A fitted model's guesses for possibly hypothetical materials (not first-principles results)

Calculations on Ba2BiCoO5 (P21) with ML-r2SCAN+U (remark: without LO-TO splitting) yield an ω_max(Γ) of 673 1/cm. With ML-DFT-r2SCAN, we obtain for SnGeF6 (C2/c) (remark: without LO-TO splitting) an ω_max(Γ) of 648 1/cm. With ML-DFT-r2SCAN, we obtain for PdSnGe (R3m) (remark: without LO-TO splitting) an ω_max(Γ) of 190 1/cm. With ML-DFT-r2SCAN, we obtain for Ni4B6O12Se (I-43m) (remark: without LO-TO splitting) an ω_max(Γ) of 1154 1/cm. Calculations on RbNaY2O4 (P6_3mc) with ML-DFT-r2SCAN (remark: without LO-TO splitting) yield an ω_max(Γ) of 558 1/cm. With ML-DFT-r2SCAN, we obtain for Sr3ScTa3Cu3 (Fm-3m) (remark: without LO-TO splitting) an ω_max(Γ) of 240 1/cm. With ML-DFT-r2SCAN, we obtain for TlNpO4 (P2_1/c) (remark: without LO-TO splitting) an ω_max(Γ) of 788 1/cm. With ML-DFT-r2SCAN, we obtain for Mg2PdTe2 (I-42d) (remark: without LO-TO splitting) an ω_max(Γ) of 270 1/cm. Calculations on FrGaS2 (C2/c) with ML-PBEsol+U (remark: without LO-TO splitting) yield an ω_max(Γ) of 384 1/cm. With ML-DFT-r2SCAN, we obtain for CuGeON (Pmc2_1) (remark: without LO-TO splitting) an ω_max(Γ) of 879 1/cm. With ML-r2SCAN+U, we obtain for CrAgN2F4 (P-1) (remark: without LO-TO splitting) an ω_max(Γ) of 2265 1/cm. Calculations on WFe4 (I4/m) with ML-DFT-r2SCAN (remark: without LO-TO splitting) yield an ω_max(Γ) of 287 1/cm. Calculations on SrPr2Sc2O7 (P-1) with ML-DFT-r2SCAN (remark: without LO-TO splitting) yield an ω_max(Γ) of 677 1/cm. With ML-DFT-r2SCAN, we obtain for Y2Cd2O3S2 (Iba2) (remark: without LO-TO splitting) an ω_max(Γ) of 569 1/cm. With ML-r2SCAN+rVV10, we obtain for Ag2SiTeS2 (Imm2) (remark: without LO-TO splitting) an ω_max(Γ) of 534 1/cm. With ML-r2SCAN+rVV10, we obtain for RbSmCdSe3 (Cmcm) (remark: without LO-TO splitting) an ω_max(Γ) of 206 1/cm. Calculations on LaTiClF6 (P4/nmm) with ML-r2SCANh (remark: without LO-TO splitting) yield an ω_max(Γ) of 675 1/cm. With ML-r2SCAN+U, we obtain for Sr2CeTaO6 (C2/m) (remark: without LO-TO splitting) an ω_max(Γ) of 777 1/cm. Calculations on NaLi2P (Fm-3m) with ML-DFT-r2SCAN (remark: without LO-TO splitting) yield an ω_max(Γ) of 365 1/cm. Calculations on PbPo3O8 (Ia-3) with ML-HSEsol (remark: without LO-TO splitting) yield an ω_max(Γ) of 684 1/cm. Calculations on Y2AlC (R-3m) with ML-DFT-r2SCAN (remark: without LO-TO splitting) yield an ω_max(Γ) of 472 1/cm. With ML-r2SCAN+U, we obtain for TlCr(SO4)2 (C2/m) (remark: without LO-TO splitting) an ω_max(Γ) of 1285 1/cm. With ML-DFT-HSE06, we obtain for Y15Cr7HO44 (C2/c) (remark: without LO-TO splitting) an ω_max(Γ) of 1399 1/cm. Calculations on Al2CrO4 (I-4) with ML-DFT-r2SCAN (remark: without LO-TO splitting) yield an ω_max(Γ) of 862 1/cm.